Estimated by a model fitted to DFT

[ML-predicted HSE06] orthorhombic YF3, F-vacancy-assisted migration of F-site Ga, q = +5: migration barrier = 2.16 eV
[ML-predicted r2SCAN] SnO2 (P42/mnm), Mn migration by the interstitial mechanism, rutile, charge +4: migration barrier = 1.09 eV